Estimated by a model fitted to DFT

crystal & case & theory & fixed-charge binding energy (q = -1) [eV] \\
\hline
4H-SiC & Sn at a site normally held by Si directly beside the Al-on-Si substitution & ML-predicted HSE06 & -0.04 \\